compound & functional & remark & work of interfacial separation per unit area [J/m^2] \\
\hline
TiAl(101) on MoB(110) (α-MoB structure) & ML-r²SCAN+rVV10 & this method failed a lab check & 4.0 \\
Mg$_2$SiO$_4$(100)–Ba(110) interface & ML-r²SCAN+rVV10 & this method failed a lab check & 1.0 \\
Au(001) on NbB(010) (CrB structure) & ML-r²SCAN+rVV10 & this method failed a lab check & 3.7 \\
TaC(001)–AgMg(110) interface & ML-r²SCAN+rVV10 & this method failed a lab check & 1.6 \\
N-terminated ε-TaN-structured TaN(11$\bar{2}$1)–Rh(001) interface & ML-r²SCAN+rVV10 & this method failed a lab check & 3.9 \\
Pt(001) on BaWO4(101) (scheelite structure) & ML-r²SCAN+rVV10 & this method failed a lab check & 0.7 \\
α-cristobalite-structured SiO$_2$(101)–Ti(0001) interface & ML-r²SCAN+rVV10 & this method failed a lab check & 0.8 \\
Cu(111) on Ta2C(01−12) (anti-CdI2 structure) & ML-r²SCAN+rVV10 & this method failed a lab check & 3.4 \\